ML-r2SCAN+rVV10 gives Ga7AlP8 (F-43m) an amorphous limit of the lattice thermal conductivity of 1.05 W m⁻¹ K⁻¹.
ML-r2SCAN+rVV10 predicts that In3TbTe4 (P3m1, #156) has an amorphous limit of the lattice thermal conductivity of 0.303 W m⁻¹ K⁻¹.
ML-r2SCAN gives LaBe4As2 (R-3m) (remark: probably metallic, and in good metals electrons carry most of the heat) an amorphous limit of the lattice thermal conductivity of 1.15 W m⁻¹ K⁻¹.
ML-r2SCAN gives W16Ta5 (P3m1, #156) (remark: probably metallic, and in good metals electrons carry most of the heat) an amorphous limit of the lattice thermal conductivity of 0.89 W m⁻¹ K⁻¹.
ML-r2SCAN predicts that Cu3Pd4Mg2 (C2/m, #12) (remark: probably metallic, and in good metals electrons carry most of the heat) has an amorphous limit of the lattice thermal conductivity of 0.90 W m⁻¹ K⁻¹.
ML-r2SCAN predicts that Mo3Sr2Na2O10 (I4/mmm, #139) (remark: probably metallic, and in good metals electrons carry most of the heat) has an amorphous limit of the lattice thermal conductivity of 1.55 W m⁻¹ K⁻¹.
ML-r2SCAN+U predicts that AlCu6Cl12 (Cm, #8) (remark: probably metallic, and in good metals electrons carry most of the heat) has an amorphous limit of the lattice thermal conductivity of 0.457 W m⁻¹ K⁻¹.
ML-r2SCAN predicts that BaMgInGa2 (Imm2) (remark: probably metallic, and in good metals electrons carry most of the heat) has an amorphous limit of the lattice thermal conductivity of 0.577 W m⁻¹ K⁻¹.
ML-r2SCAN gives TlRhS2 (P63/mmc) an amorphous limit of the lattice thermal conductivity of 0.580 W m⁻¹ K⁻¹.
ML-r2SCAN predicts that AuTiRh2Sn4 (R-3m, #166) (remark: probably metallic, and in good metals electrons carry most of the heat) has an amorphous limit of the lattice thermal conductivity of 0.609 W m⁻¹ K⁻¹.
ML-r2SCAN predicts that BaInSb2Sn (Imm2, #44) (remark: probably metallic, and in good metals electrons carry most of the heat) has an amorphous limit of the lattice thermal conductivity of 0.307 W m⁻¹ K⁻¹.
ML-r2SCAN predicts that TaSnLiO5 (P21/c, #14) has an amorphous limit of the lattice thermal conductivity of 1.26 W m⁻¹ K⁻¹.
ML-r2SCAN predicts that Zn5CuTi6 (Cmmm, #65) (remark: probably metallic, and in good metals electrons carry most of the heat) has an amorphous limit of the lattice thermal conductivity of 1.06 W m⁻¹ K⁻¹.
ML-r2SCAN+U gives NiMn2(SO3)4 (P2/m) an amorphous limit of the lattice thermal conductivity of 1.10 W m⁻¹ K⁻¹.
ML-r2SCAN predicts that Zn6TiHf2 (P6/mmm, #191) (remark: probably metallic, and in good metals electrons carry most of the heat) has an amorphous limit of the lattice thermal conductivity of 0.94 W m⁻¹ K⁻¹.
ML-r2SCAN+U predicts that Mn2GdO5 (Pmmn, #59) has an amorphous limit of the lattice thermal conductivity of 1.50 W m⁻¹ K⁻¹.
ML-r2SCAN gives Mg3Ga2Ni6Au2 (R-3m) (remark: probably metallic, and in good metals electrons carry most of the heat) an amorphous limit of the lattice thermal conductivity of 0.94 W m⁻¹ K⁻¹.
ML-r2SCAN gives Au2Ni5Zr (P21/m, #11) (remark: probably metallic, and in good metals electrons carry most of the heat) an amorphous limit of the lattice thermal conductivity of 0.89 W m⁻¹ K⁻¹.
ML-r2SCAN gives CsSn2P3O12 (R-3c, #167) an amorphous limit of the lattice thermal conductivity of 1.37 W m⁻¹ K⁻¹.
ML-r2SCAN predicts that TaCu2LaBa2O8 (P21, #4) has an amorphous limit of the lattice thermal conductivity of 1.11 W m⁻¹ K⁻¹.
ML-r2SCAN predicts that Ni2SrAsN (Cmcm, #63) (remark: probably metallic, and in good metals electrons carry most of the heat) has an amorphous limit of the lattice thermal conductivity of 1.03 W m⁻¹ K⁻¹.
ML-r2SCAN predicts that Ca2LaYAl4 (Immm) (remark: probably metallic, and in good metals electrons carry most of the heat) has an amorphous limit of the lattice thermal conductivity of 0.739 W m⁻¹ K⁻¹.
ML-r2SCAN gives Mo10Si6N (P-31m, #162) (remark: probably metallic, and in good metals electrons carry most of the heat) an amorphous limit of the lattice thermal conductivity of 1.51 W m⁻¹ K⁻¹.
ML-r2SCAN predicts that SnMgN2 (I-42d, #122) has an amorphous limit of the lattice thermal conductivity of 1.32 W m⁻¹ K⁻¹.
ML-r2SCAN predicts that Sn2Ge (P42/ncm, #138) (remark: probably metallic, and in good metals electrons carry most of the heat) has an amorphous limit of the lattice thermal conductivity of 0.477 W m⁻¹ K⁻¹.
ML-r2SCAN predicts that Pd2ZrY3 (Pmc21, #26) (remark: probably metallic, and in good metals electrons carry most of the heat) has an amorphous limit of the lattice thermal conductivity of 0.508 W m⁻¹ K⁻¹.
ML-r2SCAN gives AlCuIrTi (Pmm2, #25) (remark: probably metallic, and in good metals electrons carry most of the heat) an amorphous limit of the lattice thermal conductivity of 1.01 W m⁻¹ K⁻¹.
ML-r2SCAN predicts that TaLaS4 (P-1, #2) has an amorphous limit of the lattice thermal conductivity of 0.448 W m⁻¹ K⁻¹.
ML-r2SCAN+rVV10 gives C20H26P4 (P-1) an amorphous limit of the lattice thermal conductivity of 0.90 W m⁻¹ K⁻¹.
ML-r2SCAN predicts that Cu2InSr2 (C2/m, #12) (remark: probably metallic, and in good metals electrons carry most of the heat) has an amorphous limit of the lattice thermal conductivity of 0.424 W m⁻¹ K⁻¹.
ML-r2SCAN predicts that AlRuRhPt (Pmmm) (remark: probably metallic, and in good metals electrons carry most of the heat) has an amorphous limit of the lattice thermal conductivity of 1.14 W m⁻¹ K⁻¹.
ML-r2SCAN gives Pd2Ir5CrTi3 (I4/mmm, #139) (remark: probably metallic, and in good metals electrons carry most of the heat) an amorphous limit of the lattice thermal conductivity of 1.05 W m⁻¹ K⁻¹.